Neural-network predictions for known or invented materials (not calculations).

formula; space group; system; method; remark; result
copper zinc indium sulfide (Cu2ZnIn2S5); C2221, No. 20; substitutional Co on the Cu site, in the growth regime where the defect forms most readily; ML-r²SCAN+rVV10 with HSE06 band edges; further charges may be stable; defect formation enthalpy with the Fermi energy at midgap 0.14 eV
ScIr on SiGe(001); -; -; ML-r²SCAN with HSE06 band edges; this method failed a lab check; n-type barrier height 0.40 eV
amorphous silicon boron bismuth oxynitride (Si0.8B0.14Bi0.06O0.502N0.932); -; -; ML-r²SCAN+rVV10; a learned potential made the glass; formation energy -1.56 eV/atom
SrSeO3; P21/m; Ho on Sr's site; ML-r²SCAN with HSE06 band edges; "further charges may be stable; 4f levels left out"; (1+/0) charge transition level above the VBM 3.54 eV
barium calcium zinc sulfide (BaCa2ZnS4); Cmcm, No. 63; -; ML-r²SCAN+rVV10; -; estimated band gap 2.42 eV
Al3BH8Rh4O16; I4/mmm; -; ML-r²SCAN+rVV10; -; estimated band gap 1.43 eV
Pt(111) on NbSi2(0001) (C40 structure); -; -; ML-r²SCAN+rVV10; this method failed a lab check; ideal work of separation 5.08 J/m2
MoTe2(001) [P21/m]/ZnF2(100) [P42/mnm] stack, coincidence cell 4; -; -; ML-r²SCAN+rVV10 with HSE06 band edges; this method failed a lab check; n-type barrier height 0.92 eV
amorphous Cu64Mg36 oxide; -; -; ML-r²SCAN+rVV10; a learned potential made the glass; density 4.63 g/cc
amorphous SiO2/HfO2 with an oxide layer of 50% Mg and 50% V; -; -; ML-DFT (r2SCAN); "a learned potential made the glass; this method failed a lab check; the HfO2 is largely crystalline"; ΔVth -0.202 V
amorphous B0.59Ta0.21Nb0.2O1.91; -; -; ML-r²SCAN with HSE06's shift; "a learned potential made the glass; this method failed a lab check"; estimated E_Tauc 4.59 eV
La3Y2Cu3AgGe4B2; P4/nmm, No. 129; -; ML-DFT (r2SCAN); -; heat of formation -0.63 eV/atom